{"compound": "TaPdAu4", "space_group": "C2/m", "method": "ML-DFT (r2SCAN)", "heat of formation [eV/atom]": -0.12}